A fitted model's guesses for known or invented materials (not simulated directly).

At the ML-r²SCAN+rVV10 level, CuCoCr₂Te₆ (#189) shows a formation enthalpy of -0.22 eV atom⁻¹.